| crystal | space group | system | functional | surface formation energy [J m⁻²] |
|---|---|---|---|---|
| TiGe2 | Fddd | (311) surface | ML-r2SCAN | 1.36 |